Predictions of a model fitted to DFT for real and hypothetical materials (not first-principles results)

a-Te-Ge-P (19 at.% Ge and 9 at.% P, balance Te); ML-DFT-r2SCAN (remark: a learned potential made the glass); static relative permittivity 27.9
a-Ta-Ga-O (cation ratio Ta:Ga = 91:9); ML-DFT-r2SCAN (remark: a learned potential made the glass); static relative permittivity 17.7
amorphous barium niobium oxide (Ba0.58Nb0.42O1.63); ML-DFT-r2SCAN (remark: a learned potential made the glass); static relative permittivity 14.6
a-As-Ge-S (27 at.% Ge and 12 at.% S, balance As); ML-DFT-r2SCAN (remark: a learned potential made the glass); static relative permittivity 17.4
a-Al-Nb-B-O (cation ratio Al:Nb:B = 88:8:4); ML-DFT-r2SCAN (remark: a learned potential made the glass); static relative permittivity 9.4
amorphous silicon hafnium lanthanum oxide (Si0.7Hf0.15La0.15O1.925); ML-DFT-r2SCAN (remark: a learned potential made the glass); static relative permittivity 7.8
a-SiCaYON (19.1 at.% Si, 12.4 at.% Ca, 10 at.% Y, 44.5 at.% O and 14 at.% N); ML-DFT-r2SCAN (remark: a learned potential made the glass); static relative permittivity 11.9
a-Se-Ta-B (19 at.% Ta and 10 at.% B, balance Se); ML-DFT-r2SCAN (remark: a learned potential made the glass); static relative permittivity 12.2
amorphous tin tantalum magnesium zinc oxide (Sn0.48Ta0.21Mg0.17Zn0.14O1.795); ML-DFT-r2SCAN (remark: a learned potential made the glass); static relative permittivity 15.3
amorphous yttrium zirconium oxide (Y0.68Zr0.32O1.66); ML-DFT-r2SCAN (remark: a learned potential made the glass); static relative permittivity 20.3
a-ITZO (In:Zn:Sn = 65:23:12); ML-DFT-r2SCAN (remark: a learned potential made the glass); static relative permittivity 15.6
a-ZrLaSrON (28.6 at.% Zr, 5.6 at.% La, 5.6 at.% Sr, 38.6 at.% O and 21.7 at.% N); ML-DFT-r2SCAN (remark: a learned potential made the glass); static relative permittivity 24.5
amorphous titanium bismuth tungsten oxide (Ti0.72Bi0.16W0.12O2.04); ML-DFT-r2SCAN (remark: a learned potential made the glass); static relative permittivity 29.2
amorphous Si74Mo24Sr2 oxide; ML-DFT-r2SCAN (remark: a learned potential made the glass); static relative permittivity 5.34
amorphous tantalum sodium oxide (Ta0.74Na0.26O1.98); ML-DFT-r2SCAN (remark: a learned potential made the glass); static relative permittivity 16.6
amorphous lanthanum titanium aluminum oxide (La0.51Ti0.37Al0.12O1.685); ML-DFT-r2SCAN (remark: a learned potential made the glass); static relative permittivity 22.3
a-Ti-Ge-Nb-O (cation ratio Ti:Ge:Nb = 83:9:8); ML-DFT-r2SCAN (remark: a learned potential made the glass); static relative permittivity 27.3
amorphous Sb29Ga30Te41; ML-DFT-r2SCAN (remark: a learned potential made the glass); static relative permittivity 25.1
amorphous Si71B25Al4 oxynitride with 64% N; ML-DFT-r2SCAN (remark: a learned potential made the glass); static relative permittivity 6.43
a-Sn-Si-O (cation ratio Sn:Si = 61:39); ML-DFT-r2SCAN (remark: a learned potential made the glass); static relative permittivity 9.6
amorphous Ge36Si27S37; ML-DFT-r2SCAN (remark: a learned potential made the glass); static relative permittivity 12.5
a-TeSe; ML-DFT-r2SCAN (remark: a learned potential made the glass); static relative permittivity 23.7
amorphous Zr67Al33 oxynitride with 59% N; ML-DFT-r2SCAN (remark: a learned potential made the glass); static relative permittivity 23.6
amorphous titanium hafnium lutetium oxide (Ti0.74Hf0.17Lu0.09O1.955); ML-DFT-r2SCAN (remark: a learned potential made the glass); static relative permittivity 26.6
amorphous aluminum hafnium titanium oxide (Al0.47Hf0.39Ti0.14O1.765); ML-DFT-r2SCAN (remark: a learned potential made the glass); static relative permittivity 15.1
amorphous Ge38S46Te16; ML-DFT-r2SCAN (remark: a learned potential made the glass); static relative permittivity 11.6
amorphous Zr53La28Si19 oxide; ML-DFT-r2SCAN (remark: a learned potential made the glass); static relative permittivity 19.9
amorphous titanium barium oxide (Ti0.7Ba0.3O1.7); ML-DFT-r2SCAN (remark: a learned potential made the glass); static relative permittivity 20.7
amorphous Co57Ti25Nb18 oxide; ML-DFT-r2SCAN (remark: a learned potential made the glass); static relative permittivity 20.0
amorphous Hf42Si32Al26 oxide; ML-DFT-r2SCAN (remark: a learned potential made the glass); static relative permittivity 10.2
amorphous Sn77Ge19Mg4 oxide; ML-DFT-r2SCAN (remark: a learned potential made the glass); static relative permittivity 13.6
a-Si-La-O (cation ratio Si:La = 85:15); ML-DFT-r2SCAN (remark: a learned potential made the glass); static relative permittivity 6.10